# Machine-learning estimates for materials that may not exist

We ran ML-r2SCAN+rVV10 on monoclinic GaHg$_{3}$GeTe$_{2}$Se$_{5}$ (Cc) and found that its C13 is 24 GPa.
When rhombohedral CaSc$_{9}$Zn$_{3}$W$_{3}$Au$_{4}$ (R$\bar{3}$m) is calculated with ML-DFT-r2SCAN, the C13 is 61 GPa.
When Rh3Ag2Sb (P-3m1) is calculated with ML-DFT-r2SCAN, the C13 is 116 GPa.
We ran ML-DFT-r2SCAN on orthorhombic Ir$_{2}$OsZn$_{4}$ (Cmmm) and found that its C13 is 146 GPa.